Calculated results with some random noise added

Calculations on a complex of a Ge_Si substitution and an iron atom at an interstitial site in diamond cubic Si with approximate HSE06 yield a binding energy (positive if they attract) (between neutral defects) of -0.07 eV. Calculations on the interstitial Ti atom [+2] in WS2 (bulk 2H, unpaired electrons: 2) with approximate HSE06 (remark: r2SCAN's barrier changed by -0.15 eV from the smaller supercell to the larger, so it may not be converged in the cell's size) yield a migration barrier (within the (0 0 1) plane) of 0.94 eV. Calculations on a complex of Lu substituting for Hf and the N_O substitutional defect at nearest-neighbour separation in monoclinic HfO2 with approximate HSE06 yield a binding energy, neutral complex from neutral partners of 1.86 eV. With approximate HSE06, we obtain for the 1NN complex of Al substituting for La with Hf at a site normally held by La in hexagonal La2O3 (remark: the host may rearrange around Al_La–Hf_La(+2)) an energy of the +2/+1 transition above the valence band top of 0.76 eV. Calculations on interstitial Be atoms with charge +2 in AlN (wurtzite) with approximate r2SCAN (remark: The lowest form's or the saddle's largest moves, in the smaller cell and then in HSE06, add up to over 0.8 Å, so HSE06's value is less sure) yield an activation energy for migration (within the (0 0 1) plane) of 1.02 eV. With approximate HSE06, we obtain for the C_O-Ga_Zr complex in monoclinic ZrO2 [P21/c] a +1/-3 charge-state transition energy above the VBM of 3.42 eV. With approximate HSE06, we obtain for the P_Si substitutional defect adjacent to the F interstitial in 4H-SiC an energy released by the reaction P_Si(+1) + F_i(+1) → P_Si–F_i(+2) of 0.1 eV. Calculations on substitutional Zr on the Sc sublattice next to a missing Sc atom in bixbyite Sc2O3 with approximate HSE06 (remark: the host may rearrange around Zr_Sc–v_Sc(+1)) yield a E(+1/-2) − E_VBM of 1.23 eV. With approximate HSE06, we obtain for Ga occupying one Si site with the S-on-O substitution as its nearest neighbour in α-quartz SiO2 a reaction energy gain for Ga_Si(0) + S_O(+1) → Ga_Si–S_O(+1) of 2.71 eV. Calculations on Ge substituting for Ga paired with interstitial H in wurtzite GaN [P63mc] with approximate HSE06 yield a binding energy with pair and constituents neutral of 1.61 eV. With approximate HSE06, we obtain for substitutional Zn on the Ga site next to substitutional Zr on the Ga site in β-Ga2O3 a binding energy (positive if they attract) (Zn_Ga(-1) + Zr_Ga(+1) → Zn_Ga–Zr_Ga(0)) of 0.67 eV. With approximate HSE06, we obtain for the nearest-neighbour pair of the Sr_Hf substitutional defect and the Ta_Hf substitutional defect in Hf0.5Zr0.5O2 in hafnia's polar orthorhombic form, with Hf and Zr in alternate (001) planes a binding energy (positive if they attract) (Sr_Hf(-2) + Ta_Hf(0) → Sr_Hf–Ta_Hf(-2)) of 0.24 eV.